# Learned estimates of DFT results for real and hypothetical materials (not first-principles results)

We ran ML-DFT (r2SCAN) on AlBa3La2Pt4 (P-4m2) and found that its bulk modulus is 50 GPa.
We ran ML-DFT (r2SCAN) on Y8PdAl3 (P63mc) and found that its bulk modulus is 57 GPa.
When CoCs4O6Ti (P-6m2) is calculated with ML-r2SCAN+U, the bulk modulus is 40 GPa.
We ran ML-DFT (r2SCAN) on Hf8Ge4N5 (P-6m2) and found that its bulk modulus is 186 GPa.
When Ge8HfMoSc2 (C2) is calculated with ML-DFT-PBEsol, the bulk modulus is 116 GPa.
We ran ML-DFT (r2SCAN) on AgBa4C3KO11 (Ibca) and found that its bulk modulus is 64 GPa.
When Ga12Ir16Ta3TiY8 (Imma) is calculated with ML-DFT (r2SCAN), the bulk modulus is 175 GPa.
We ran ML-r2SCAN+D4 on Ba2O6PrSb (R-3) and found that its bulk modulus is 131 GPa.
When Au3CsSe4Ti (P2) is calculated with ML-r2SCAN+rVV10, the bulk modulus is 20 GPa.
We ran ML-DFT (r2SCAN) on Li4Sc3 (Pcca) and found that its bulk modulus is 30 GPa.
We ran ML-DFT (r2SCAN) on Cl6Na4Pb (Cmcm) and found that its bulk modulus is 25 GPa.
We ran ML-DFT (r2SCAN) on bixbyite-type samarium oxide and found that its bulk modulus is 144 GPa.
We ran ML-r2SCAN+rVV10 on In4MnS8Sn (R3m) and found that its bulk modulus is 70 GPa.
We ran ML-DFT (r2SCAN) on Ni5SSn (P4/mmm) and found that its bulk modulus is 175 GPa.
We ran ML-DFT (r2SCAN) on Cu8GaMnSe8 (P-3m1) and found that its bulk modulus is 63 GPa.
We ran ML-DFT (r2SCAN) on In4La3Y (P4/mmm) and found that its bulk modulus is 53 GPa.
We ran ML-r2SCAN+rVV10 on HfNa4Te4 (I-42m) and found that its bulk modulus is 19 GPa.
When Br21Ce3Cs2Li3Pb (P21) is calculated with ML-r2SCAN+rVV10, the bulk modulus is 14 GPa.
We ran ML-DFT (r2SCAN) on WCu3Si8P12 (P1) and found that its bulk modulus is 100 GPa.
We ran ML-DFT (r2SCAN) on BaMg3Sr (Cmcm) and found that its bulk modulus is 19 GPa.
When Ce7Ti3Ga9Cu14O40 (Pm) is calculated with ML-r2SCAN+U, the bulk modulus is 150 GPa.
We ran ML-DFT (r2SCAN) on Ag2Mg3Pd (P4/mmm) and found that its bulk modulus is 78 GPa.
When Al3Ca2Ru (P63/mmc) is calculated with ML-DFT (r2SCAN), the bulk modulus is 79 GPa.
When In4La3Sc (P4/mmm) is calculated with ML-DFT (r2SCAN), the bulk modulus is 54 GPa.